{"formula": "Nb₇Si₂Rh₂C₂", "sg": "Cmcm", "xc": "ML-r²SCAN", "imaginary part of the interband dielectric function at 0.5 eV": 84}
{"formula": "In₃S₄", "sg": "P4̄3m", "xc": "ML-r²SCAN", "imaginary part of the interband dielectric function at 0.5 eV": 4.2}
{"formula": "Y₂CuB₆", "sg": "Pbam", "xc": "ML-r²SCAN", "imaginary part of the interband dielectric function at 0.5 eV": 48}
{"formula": "Sc₁₅MnSiP₄N₂", "sg": "Cmcm", "xc": "ML-r²SCAN", "imaginary part of the interband dielectric function at 0.5 eV": 41}
{"formula": "Y₂Ru₃Si₅", "sg": "Ibam", "xc": "ML-r²SCAN", "imaginary part of the interband dielectric function at 0.5 eV": 39}
{"formula": "KSr₃La₆MnTe₁₁", "sg": "C2", "xc": "ML-r²SCAN+rVV10", "imaginary part of the interband dielectric function at 0.5 eV": 6}
{"formula": "Pd₄Br₂Pt₃", "sg": "C2/m", "xc": "ML-r²SCAN", "imaginary part of the interband dielectric function at 0.5 eV": 80}
{"formula": "Sr₂Co₂SiC", "sg": "Immm", "xc": "ML-r²SCAN", "imaginary part of the interband dielectric function at 0.5 eV": 18}
{"formula": "YZnAl", "sg": "Pnma", "xc": "ML-r²SCAN", "imaginary part of the interband dielectric function at 0.5 eV": 51}
{"formula": "TaNiIrPd", "sg": "Pmmm", "xc": "ML-r²SCAN", "imaginary part of the interband dielectric function at 0.5 eV": 14}
{"formula": "Sc₂Ga₃", "sg": "Immm", "xc": "ML-r²SCAN", "imaginary part of the interband dielectric function at 0.5 eV": 41}
{"formula": "Ti₂Zn₂CrPt₁₉", "sg": "Pm", "xc": "ML-r²SCAN", "imaginary part of the interband dielectric function at 0.5 eV": 105}
{"formula": "Sc2SbPd10Pt6", "sg": "C222", "xc": "ML-r²SCAN", "imaginary part of the interband dielectric function at 0.5 eV": 100}
{"formula": "NbMgGa", "sg": "P4/nmm", "xc": "ML-r²SCAN", "imaginary part of the interband dielectric function at 0.5 eV": 29}
{"formula": "MgLaRh₂N₂", "sg": "P4̄m2", "xc": "ML-r²SCAN", "imaginary part of the interband dielectric function at 0.5 eV": 32}
{"formula": "Hf₂ZrMoNb", "sg": "P4/mmm", "xc": "ML-r²SCAN", "imaginary part of the interband dielectric function at 0.5 eV": 98}